Machine-learning estimates, not calculations

Within ML-predicted HSE06 hybrid DFT, a Li–Cu defect pair (Li_Be–Cu_i) in α-BeO (remark: shallow levels aren't counted) is found to have a transition level above valence band (+1/0) of 3.65 eV.
In on La's site next to In on La's site in hexagonal La2O3 (P-3m1) was studied in estimated HSE06 hybrid DFT, where its binding energy (positive if they attract) (In_La(-2) + In_La(0) → In_La–In_La(-2)) equals 0.25 eV.
Within estimated HSE06 hybrid DFT, Zr on Al's site next to interstitial Cu in α-Al2O3 (R-3c) (remark: shallow levels aren't counted) is found to have a transition level below conduction band (+2/+1) of 2.69 eV.
A C–Sn defect pair (C_Si–Sn_Si) in zircon (ZrSiO4) was studied in ML-HSE06 hybrid DFT, where its binding energy (positive if they attract) (C_Si(0) + Sn_Si(0) → C_Si–Sn_Si(0)) equals 0.36 eV.
Within ML-HSE06 hybrid DFT, a complex of a substitutional N impurity at the O site and a vanadium interstitial defect in bixbyite In2O3 (No. 206) (remark: shallow levels aren't counted) is found to have a transition level above valence band (+5/+4) of 0.41 eV.
A Re–F defect pair (Re_Zr–F_i) in m-ZrO2 was studied in estimated HSE06 hybrid DFT (remark: shallow levels aren't counted), where its transition level above valence band (-1/-2) equals 4.91 eV.
Within surrogate HSE06 hybrid DFT, a Li–Fe defect pair (Li_Sn–Fe_i) in rutile SnO2 is found to have a binding energy (positive if they attract) (Li_Sn(-1) + Fe_i(+2) → Li_Sn–Fe_i(+1)) of 4.19 eV.
Vacancy-assisted diffusion of substitutional Ti on Si sites in fluorite-type CoSi2 was studied in ML-estimated r2SCAN meta-GGA, where its migration barrier equals 1.96 eV.